Provenance: each value below was estimated by a machine-learned model emulating the named method, and none was calculated or measured. Some random noise has been added.

ML-estimated HSE06 binding energy (cost of moving the two defects far apart, all species neutral) for fluorite CeO2 containing N substituting for O and Nb at a site normally held by Ce as nearest neighbours: about 2.38 eV.
In ML-estimated HSE06, the binding energy (energy released when two neutral defects form a neutral pair) associated with the Be-on-In substitution in the first coordination shell of Al at an interstitial site in InGaZnO4 (P2/m) is 5.22 eV.
Entry for one H atom in an interstitial position as a nearest neighbour of F at an interstitial site in crystalline InGaZnO4, with Ga and Zn ordered in rows: ML-estimated HSE06 neutral-pair binding energy = about 3.2 eV.
The ML-estimated HSE06 number for the defect-pair binding energy of interstitial N adjacent to a single C atom replacing Ga in Ga2O3 (C2/m) (remark: all defects neutral) is about 3.46 eV.
The ML-estimated HSE06 complex binding energy (sum of the two neutral formation energies minus that of the neutral pair) for the nearest-neighbour pair of Co at a site normally held by W and a single N atom replacing Se in monolayer WSe2 is 0.53 eV.
According to ML-estimated HSE06, the binding energy (separated minus paired, all defects neutral) for a complex of S substituting for C and the Cd-on-Si substitution at nearest-neighbour separation in 3C-SiC equals 3.2 eV.
[ML-estimated HSE06] The neutral-pair binding energy (positive when the pair is more stable than its separate neutral parts) for the nearest-neighbour configuration of an extra Pt atom on the monolayer and an added Al atom on top of the layer in monolayer MoSe2 is about 1.94 eV.
According to ML-estimated HSE06, the pair binding energy (neutral charge states, negative if unbound) for a defect pair in rutile GeO2 with interstitial W next to Bi substituting for Ge equals 0.56 eV.
For the pair stabilization energy (energy saved by combining two neutral defects into a neutral complex) of Hf at an interstitial site as a nearest neighbour of the Sb-on-O substitution in SrTiO3 (I4/mcm), ML-estimated HSE06 yields about 2.84 eV.
Q: What is the ML-estimated HSE06 neutral-state binding energy for one C atom in place of a host O atom adjacent to Bi substituting for O in rock-salt MgO? A: 2.3 eV.
Going by ML-estimated HSE06, the binding energy (cost of moving the two defects far apart, all species neutral) for the F-on-P substitution with the Si-on-P substitution as its nearest neighbour in zinc-blende InP should be about 1.4 eV.
